Estimates, from a fitted model

# ML-estimated cell parameter c [Å]; ML-estimated volume per atom [Å³ per atom]
CsMgBi (space group P4/nmm), 8.53 37.5
Fe₂(GeO₃)₃ (space group P6₃/m), 7.50 12.55
K₄BeP₁.₉₄As₀.₀₆ (space group R3̄m), 27.73 32.6
Er₅Hf₃Ni₁₆P₁₂ (space group P6̄2m), 3.579 13.61
ErV₀.₁Al₁.₉Ge₂ (space group P3̄m1), 8.21 20.0
ordered Ba₀.₅Sr₀.₅NaVO₄ (space group P3̄), 8.24 14.81
Mo7P3 (space group P63mc), 4.542 14.28
RbSnCl2 (space group I-4m2), 16.01 32.5
ScV₂Al₄ (space group I4/mmm), 5.69 15.92
Tm₄Mn₄Si₇ (space group I4/mmm), 6.08 16.25
BaBe₂YO₃Cl₃ (space group P6₃), 9.29 17.44
Y₆Sb₂Os (space group P6̄2m), 4.740 26.9
KN1.8O1.2 (space group I4/mcm), 9.82 16.74
ZnHoF₆ (space group R3̄), 14.82 14.33
Na2SrCr2O8 (space group R-3m), 16.11 13.94
PHO₂ (space group I4̄2d), 6.57 12.86
Ba₂AgSn₂F₉ (space group R3̄m), 14.97 17.48
Cu₀.₅₄Ni₀.₀₆In₀.₂Sn₀.₂ (space group P6₃/mmc), 7.71 16.24
K₂CaP₄O₁₂ (space group P4/nbm), 9.80 14.77
Sr₃La₃ScO₉ (space group P6₃cm), 16.17 16.05
IrSN₂ (space group P6₃/mmc), 9.99 11.96
Rb0.85Cs0.15N3 (space group I4/mcm), 8.59 19.33
Sr₂CoBrO₃ (space group P4/nmm), 15.71 16.31
Rb₅EuSe₄O₁₆ (space group I4₁/a), 12.73 18.19